Estimates for ideal, clean interfaces

| Compound | Method | Remark | Work of separation [J m⁻²] |
|---|---|---|---|
| monoclinic Co₂Al₉(101) on top of cubic cesium hexachloroplatinate (111) | surrogate r²SCAN+rVV10 | this method failed a lab check: work of separation | 0.84 |
| orthorhombic dicobalt silicide (001) on top of orthorhombic nickel monosilicide (001) | surrogate r²SCAN+rVV10 | - | 4.05 |
| Fd-3m NdMg2(111) on Pm-3n Nb3Au(111) | surrogate r²SCAN+rVV10 | - | 2.82 |
| aragonite-type lanthanum borate (011) on top of zircon-type zirconium silicate (110) | surrogate r²SCAN+rVV10 | - | 0.58 |
| hexagonal magnesium diboride (0001) on top of cubic Cu₃Au(111) | surrogate r²SCAN+rVV10 | - | 3.51 |
| cubic lanthanum monosulfide (100) on top of bcc tantalum(100) | surrogate r²SCAN+rVV10 | - | 1.89 |
| rock-salt lanthanum bismuthide (100) on top of cubic iridium(111) | surrogate r²SCAN+rVV10 | - | 2.69 |
| hexagonal NdGa₂(101̄1) on top of tetragonal copper indium diselenide (110) | surrogate r²SCAN+rVV10 | this method failed a lab check: work of separation | 1.46 |
| Bi(0001) on ZrSi(111) (FeB structure) | surrogate r²SCAN+rVV10 | this method has passed no lab check, and failed one on pairs that react | 0.91 |
| C40-type niobium disilicide (112̄1) covered by CuZn(110) | surrogate r²SCAN+rVV10 | this method has passed no lab check, and failed one on pairs that react | 2.81 |
| orthorhombic cobalt monoboride (210) on top of tetragonal PZT 50/50 (110) [perovskite (100)] | surrogate r²SCAN+rVV10 | this method failed a lab check: work of separation | 1.45 |
| hexagonal tungsten carbide (101̄0) on top of B20 PdGa(110) | surrogate r²SCAN+rVV10 | - | 2.79 |